Q: What does ML-r2SCAN+rVV10 give for a-Si0.7Zr0.3O0.8N0.8 (remark: a learned potential made the glass)?
A: The ΔE_form is -2.13 eV per atom.

Q: What does ML-r2SCAN+rVV10, from the Fermi surface give for Pt2Zn3 in Cmcm?
A: The mean plasma frequency is 6.24 eV.

Task: estimate the ML-DFT-HSE06 result for a chromium dopant on a germanium site in Ag2MgGeTe3Se in Cm, no. 8 (remark: further charges may be stable).
Answer: donor level (+1/0) above Ev 0.01 eV

Q: What does an ML model of a dielectric-dependent hybrid with spin–orbit coupling give for the junction between β-Al0.75In0.25GaO3 and β-(Al0.75In0.25)2O3 on β-Ga2O3(−201) (remark: this method failed a lab check)?
A: The conduction band step from β-Al0.75In0.25GaO3 to β-Al1.5In0.5O3 is 0.49 eV.

Task: estimate the ML-DFT-r2SCAN result for Sr10Sb4O3 in I4/mmm, no. 139.
Answer: resistivity ρ at 300 K 74 μΩ cm

Q: What does ML-r2SCAN+rVV10 with HSE06 band edges give for RuAl (110)/LaScO3 (010)?
A: The electron injection barrier is 2.91 eV.

Q: What does ML-DFT-r2SCAN give for OsSbSe in P2_1/c, no. 14?
A: The formation energy per atom is -0.24 eV per atom.

Q: What does ML-DFT-r2SCAN give for Nb2RuPd in Amm2, no. 38?
A: The estimated energy band gap is 0.00 eV.